compound	symmetry	case	method	remark	result
LaNiPdRe	R3m	-	ML-DFT-r2SCAN	-	formation enthalpy -0.25 eV atom⁻¹
crystalline SiW on amorphous ZrO2 with 4.5 O/nm² between them	-	-	ML-DFT-r2SCAN	a learned potential made the glass; this method failed a lab check	effective workfunction Φ_eff 4.23 eV
NbCr2/CdSe(0001) Schottky junction	-	-	ML-r²SCAN with HSE06 band edges	this method failed a lab check	Schottky barrier Φn -0.43 eV
Be3(PO4)2	C2/c	(110) surface	ML-DFT-r2SCAN	-	E_ads of OH (r2SCAN) 1.82 eV
CaMg3ReN4	I41/a	Ca-on-Mg antisite (Ca_Mg)	ML-DD-RSH-CAM	further charges may be stable	(0/−) acceptor level above the valence band 2.11 eV
a-TaInO4 on AlGaAs2	-	-	ML-r²SCAN with hybrid band edges	a learned potential made the glass; this method failed a lab check	CBO (insulator − the semiconductor) -0.21 eV
Lu3Nb3GeO13	P1	-	ML-DFT-HSE06	-	predicted E_gap 3.39 eV
Hf2Ti3Ge5	R-3m	-	ML-DFT-PBEsol	-	bulk modulus B 130 GPa
BaGeC	R-3m	(0001)-oriented surface	ML-DFT-r2SCAN	-	vacuum work function 2.17 eV
orthorhombic Sr3GeO(010)/chalcopyrite AgInTe2(101)	-	-	ML-r²SCAN+rVV10 with HSE06 band edges	-	VBO (film − the substrate) 0.86 eV
glassy Te0.74W0.13Nb0.13O2.19	-	-	ML-DFT-r2SCAN	a learned potential made the glass	εs 25.7
MgVO2	P4/mmm	vacancy-mediated O self-diffusion, ion charge: 2, path: the easiest	ML-HSE06 on a learned potential's paths	-	migration energy 2.26 eV